ML estimates for possibly hypothetical materials (not simulated directly):

With ML-r2SCAN+rVV10, we obtain for GaSe (0001) [P63/mmc] with a tetragonal TaP (103) overlayer, lattice match 2 (remark: this method failed a lab check) a work of separation W_sep of 0.31 J/m².

With ML-r2SCAN+rVV10, we obtain for monoclinic Pd5B2 (100) with a hexagonal Zn (0001) overlayer (remark: this method failed a lab check) a work of separation W_sep of 2.68 J/m².

With ML-r2SCAN+rVV10, we obtain for zinc-blende ZnTe (110) with a bcc Li (110) overlayer, lattice match 2 (remark: this method failed a lab check) a work of separation W_sep of 1.27 J/m².

Calculations on rhombohedral MgPdF6 (0001) with a hexagonal Ta2GaC (0001) overlayer with ML-r2SCAN+rVV10 (remark: this method failed a lab check) yield a work of separation W_sep of 6.27 J/m².

With ML-r2SCAN+rVV10, we obtain for I4/mmm ZrH2(101) on Fm-3m CsF(100) (remark: this method failed a lab check) a work of separation W_sep of 0.44 J/m².

Calculations on cubic Rb3AuO (110) with an orthorhombic CaMnO3 (100) overlayer with ML-r2SCAN+rVV10 (remark: this method failed a lab check) yield a work of separation W_sep of 0.99 J/m².

With ML-r2SCAN+rVV10, we obtain for hexagonal Hf (10-10) with a CsCl-type NdZn (110) overlayer (remark: this method failed a lab check) a work of separation W_sep of 2.77 J/m².

With ML-r2SCAN+rVV10, we obtain for monoclinic BiScO3 (010) with an orthorhombic Rb2P3 (111) overlayer (remark: this method failed a lab check) a work of separation W_sep of 0.58 J/m².

With ML-r2SCAN+rVV10, we obtain for tetragonal InGaAs2 (100) [zincblende (110)] with a marcasite-type CuSe2 (001) overlayer, lattice match 2 (remark: this method failed a lab check) a work of separation W_sep of 0.66 J/m².

With ML-r2SCAN+rVV10, we obtain for monoclinic HfS3 (001) with a hexagonal BaAg5 (0001) overlayer (remark: this method failed a lab check) a work of separation W_sep of 1.08 J/m².

With ML-r2SCAN+rVV10, we obtain for tetragonal AlGaAs2 (112) [zincblende (110)] with a cubic LaMg (110) overlayer (remark: this method failed a lab check) a work of separation W_sep of 2.03 J/m².

Calculations on tetragonal InGaP2 (100) [zincblende (110)] with a trigonal ZrTe2 (0001) overlayer with ML-r2SCAN+rVV10 (remark: this method failed a lab check) yield a work of separation W_sep of 0.26 J/m².

Calculations on R-3m LiPb(11-20) on Fd-3m Ge(110) with ML-r2SCAN+rVV10 (remark: this method failed a lab check) yield a work of separation W_sep of 1.35 J/m².

Calculations on R-3m Sb(0001) on C2/c LaVO4(010) with ML-r2SCAN+rVV10 (remark: this method failed a lab check) yield a work of separation W_sep of 0.33 J/m².

Calculations on tetragonal SrS2 (001) with a tetragonal BaTiO3 (110) overlayer with ML-r2SCAN+rVV10 (remark: this method failed a lab check) yield a work of separation W_sep of 1.15 J/m².

With ML-r2SCAN+rVV10, we obtain for perovskite YScO3 (100) with an orthorhombic W2C (101) overlayer (remark: this method failed a lab check) a work of separation W_sep of 2.39 J/m².

With ML-r2SCAN+rVV10, we obtain for P6/mmm MgB2(10-11) on Pnnm Pd2B(010) (remark: this method failed a lab check) a work of separation W_sep of 2.68 J/m².

Calculations on tetragonal LuPO4 (110) with a β-Mn-type Mo3Al2C (100) overlayer, lattice match 2 with ML-r2SCAN+rVV10 (remark: this method failed a lab check) yield a work of separation W_sep of 1.11 J/m².

Calculations on tetragonal AgGaS2 (110) with a B2 TbMg (110) overlayer with ML-r2SCAN+rVV10 (remark: this method failed a lab check) yield a work of separation W_sep of 2.35 J/m².

With ML-r2SCAN+rVV10, we obtain for rhombohedral CdCN2 (01-12) with a tetragonal W5Si3 (101) overlayer, lattice match 2 (remark: this method failed a lab check) a work of separation W_sep of 1.68 J/m².

Calculations on C2/m SrBi2O4(100) on Pm-3m BaZrO3(110) with ML-r2SCAN+rVV10 (remark: this method failed a lab check) yield a work of separation W_sep of 0.49 J/m².

Calculations on rock-salt KF (100) with a MAX-phase Ti2AlN (10-10) overlayer with ML-r2SCAN+rVV10 (remark: this method failed a lab check) yield a work of separation W_sep of 0.38 J/m².

With ML-r2SCAN+rVV10, we obtain for cubic PbSe (100) with a cubic LaN (100) overlayer (remark: this method failed a lab check) a work of separation W_sep of 0.83 J/m².

Calculations on P21/m HfSe3(001) on I4/mmm Ba2HfS4(110) with ML-r2SCAN+rVV10 (remark: this method failed a lab check) yield a work of separation W_sep of 0.27 J/m².

With ML-r2SCAN+rVV10, we obtain for Fm-3m ScSb(100) on I4/mmm TiH2(101) (remark: this method failed a lab check) a work of separation W_sep of 1.27 J/m².

Calculations on antiperovskite Ti3AlC (100) with a cubic Sc3InN (100) overlayer with ML-r2SCAN+rVV10 (remark: this method failed a lab check) yield a work of separation W_sep of 3.30 J/m².

With ML-r2SCAN+rVV10, we obtain for monoclinic Y2MoO6 (110) with a half-Heusler LiZnN (100) overlayer (remark: this method failed a lab check) a work of separation W_sep of 1.48 J/m².

With ML-r2SCAN+rVV10, we obtain for scheelite-type ZrGeO4 (001) with a monoclinic SrGa4O7 (100) overlayer (remark: this method failed a lab check) a work of separation W_sep of 1.73 J/m².

Calculations on I41md TaAs(103) on Pm-3m CaSnO3(110) with ML-r2SCAN+rVV10 (remark: this method failed a lab check) yield a work of separation W_sep of 1.49 J/m².

With ML-r2SCAN+rVV10, we obtain for monoclinic Gd3BiO3 (100) with a tetragonal LaCuOS (001) overlayer (remark: this method failed a lab check) a work of separation W_sep of 1.43 J/m².

With ML-r2SCAN+rVV10, we obtain for P63/mmc Ti2AlC(0001) on Ia-3 Tm2O3(110) (remark: this method failed a lab check) a work of separation W_sep of 1.86 J/m².

With ML-r2SCAN+rVV10, we obtain for cubic CdSe (110) with a marcasite-type NiSb2 (110) overlayer (remark: this method failed a lab check) a work of separation W_sep of 0.72 J/m².